compound; functional; remark; valence band discontinuity ΔEv (positive if higher in In0.125Ga0.875N) [eV]
InxGa1−xN (x = 0.125)/In0.125Al0.75Ga0.125N heterostructure, strained to Al0.25Ga0.75N (0001); ML-HSE06+SOC; this method failed a lab check; 0.56